Neural-network predictions for real and hypothetical materials

| Formula | Space group | System | Functional | Result |
|---|---|---|---|---|
| Ir9Pt6N20 | P31c | - | ML-r²SCAN | largest squared electromechanical coupling coefficient for thickness vibration 0.28 % |
| Ho3PuS9 | P42mc, tetragonal | 300 K | ML-r2SCAN+rVV10 | median MFP of heat-carrying phonons 25.2 nm |
| Sc3Au2Sb3 | P-62m, hexagonal | - | ML-r²SCAN | interband part of Im ε(ω) at a photon energy of 3 eV 16.8 |
| Hf2BIrAu2C3 | Cmmm, orthorhombic | - | ML-r²SCAN | elastic stiffness constant C44 59.8 GPa |